Estimated by a model fitted to DFT

crystal & symmetry & system & functional & result \\
\hline
quartz-type GeO2 & - & Si on the Ge sublattice directly beside S on the O sublattice & ML-HSE06 & reaction energy gain for S_O(+1) + Si_Ge(0) → S_O–Si_Ge(+1) -0.21 eV \\
cubic diamond (C) & - & nearest-neighbour configuration of Ni on the C sublattice and one Cl atom in an interstitial position & ML-HSE06 & binding energy (Fermi level at the valence band's top) 1.66 eV \\
4H-SiC & - & single Se atom replacing Si with the N-on-C substitution as its nearest neighbour & ML-estimated HSE06 & binding energy for E_F pinned at the conduction band's bottom 1.7 eV \\
alpha-SnO & P4/nmm & Be on Sn's site next to Cu on Sn's site & surrogate HSE06 & charge-neutral pair binding energy 0.34 eV \\
HfZrO4 & Pc & Na on Hf's site next to Ta on Hf's site, an ordered alloy & ML-predicted HSE06 & pair binding energy (Na_Hf(0) + Ta_Hf(+1) → Na_Hf–Ta_Hf(+1)) 0.24 eV \\
quartz (SiO2) & P3221 & Ga on O's site next to Sr on Si's site & surrogate HSE06 & binding energy (positive if they attract) (Ga_O(+2) + Sr_Si(0) → Ga_O–Sr_Si(+2)) 7.03 eV \\
β-Ga2O3 & - & nearest-neighbour configuration of an interstitial Ga atom and the O_i defect & ML-estimated HSE06 & binding energy of the neutral pair 4.15 eV \\
monoclinic ZrO2 & - & As on O's site next to Ca on Zr's site & ML-predicted HSE06 & binding energy of the complex formed via As_O(+1) + Ca_Zr(-2) → As_O–Ca_Zr(-1) 0.94 eV \\
bixbyite In2O3 & - & first-neighbour pair formed by Re occupying one In site and Mo occupying one In site & ML-HSE06 & association energy for Mo_In(+3) + Re_In(+3) → Mo_In–Re_In(+6) -2.7 eV \\
α-Al2O3 & R-3c & nearest-neighbor pair of Sn on the Al site and Cu replacing an Al atom & ML-predicted HSE06 & energy lowering upon pairing, Cu_Al(0) + Sn_Al(+1) → Cu_Al–Sn_Al(+1) 0.3 eV \\
beta-Si3N4 & - & As_Si-Hf_Si pair & estimated HSE06 & binding energy in the neutral charge state 0.49 eV \\
silicon & - & first-neighbour pair formed by Ag substituting for Si and the B_Si substitutional defect & ML-predicted HSE06 & binding energy with the Fermi level at the conduction band's bottom -0.11 eV \\
rutile SnO2 & P42/mnm & Si on Sn's site next to interstitial Na & ML-HSE06 & fixed-charge binding energy for Si_Sn(0) + Na_i(+1) → Si_Sn–Na_i(+1) 0.35 eV \\
wurtzite GaN & - & Fe_Ga-Ti_Ga complex & estimated HSE06 & binding energy for E_F pinned at the valence band's top 0.07 eV \\
bulk hexagonal BN & - & Mn_i defect paired with K on the B sublattice at nearest-neighbour distance & ML-estimated HSE06 & binding energy (Fermi level at mid-gap) 3.73 eV \\
zinc-blende GaAs & - & B on Ga's site next to interstitial Ni & ML-predicted HSE06 & energy lowering upon pairing, B_Ga(0) + Ni_i(+1) → B_Ga–Ni_i(+1) 0.12 eV \\
hafnon (HfSiO4) & - & C replacing an O atom next to a H interstitial & estimated HSE06 & complex binding energy for total charge +5 -0.21 eV \\
2H-AlN & - & interstitial Mn beside an Ag atom occupying an Al site & ML-estimated HSE06 & binding energy with the Fermi level at mid-gap 2.23 eV \\
diamond-cubic Ge & Fd-3m & Re-on-Ge substitution immediately neighbouring interstitial C & ML-predicted HSE06 & binding energy in the neutral charge state 1.51 eV \\
zinc-blende AlAs & F-43m & 1NN complex of C at a site normally held by Al with Ta occupying one Al site & surrogate HSE06 & binding energy for C_Al(-1) + Ta_Al(0) → C_Al–Ta_Al(-1) 0.62 eV \\
polar orthorhombic HfO2 & - & B_Hf-N_O pair & estimated HSE06 & Fermi-level-dependent binding energy at mid-gap 0.18 eV \\
ZB InP & - & Zn on In's site next to interstitial Cl & surrogate HSE06 & binding energy (positive if they attract) (between neutral defects) 1.66 eV \\